Predictions of a model fitted to DFT for real and hypothetical materials:

amorphous S50As33Si17 / ML-DFT (r2SCAN) (remark: a learned potential made the glass) / low-frequency dielectric constant 7.11
amorphous In0.41Sn0.34Al0.25O0.98N0.46 / ML-DFT (r2SCAN) (remark: a learned potential made the glass) / low-frequency dielectric constant 16.8